Predictions of a model fitted to DFT for known or invented materials.

## monoclinic gallium sesquisulfide (space group Cc, monoclinic), Ge_Ga
ML-r2SCAN with HSE06 band edges results
remark: further charges may be stable
ε(0/+1) − Ev: 1.8 eV

## monoclinic ZrO3 (space group P21/m, monoclinic), Te_O
ML-r2SCAN+rVV10 with HSE06 band edges results
remark: further charges may be stable
ε(0/+1) − Ev: 2.1 eV

## monoclinic lanthanum orthoantimonate (space group P21/c, monoclinic), V_Sb
ML-r2SCAN with HSE06 band edges results
remark: further charges may be stable
ε(0/+1) − Ev: 1.6 eV

## monoclinic Pt2BaP3 (space group P21/c, monoclinic), S_P
ML-r2SCAN with HSE06 band edges results
remark: further charges may be stable
ε(0/+1) − Ev: 0.4 eV

## rhombohedral Y6TeO12 (space group R-3, rhombohedral), Cl_O
ML-HSE results
remark: further charges may be stable
ε(0/+1) − Ev: 3.5 eV

## monoclinic VK3O3S (space group P21/m, monoclinic), Cl_S
ML-r2SCAN with HSE06 band edges results
remark: further charges may be stable
ε(0/+1) − Ev: 2.9 eV

## orthorhombic TaRhBa4O8 (space group Cmmm, orthorhombic), W_Ta
ML-HSE results
remark: further charges may be stable
ε(0/+1) − Ev: 2.3 eV

## orthorhombic BaCsAsS4 (space group Pnma, orthorhombic), S_Ba
ML-r2SCAN with HSE06 band edges results
remark: further charges may be stable
ε(0/+1) − Ev: 0.7 eV

## trigonal Ga3Sr3SbSi2O14 (space group P321, trigonal), W_Sb
ML-r2SCAN with HSE06 band edges results
remark: further charges may be stable
ε(0/+1) − Ev: 4.2 eV

## tetragonal VThSrAsO8 (space group I-4m2, tetragonal), v_O
ML-HSE results
remark: further charges may be stable
ε(0/+1) − Ev: 2.3 eV

## monoclinic Ca3Si2As4 (space group P21/c, monoclinic), Se_As
ML-r2SCAN with HSE06 band edges results
remark: further charges may be stable
ε(0/+1) − Ev: 1.4 eV

## triclinic RaH2SiP4O14 (space group P-1, triclinic), Si_H
ML-r2SCAN with HSE06 band edges results
remark: further charges may be stable
ε(0/+1) − Ev: 5.0 eV